Ga2LaNbTaZr (space group Pmm2, #25)
functional: ML-r²SCAN
elastic anisotropy index Aᵁ: 1.01

LaZn3P3 (space group P63/mmc)
functional: ML-r²SCAN
elastic anisotropy index Aᵁ: 0.190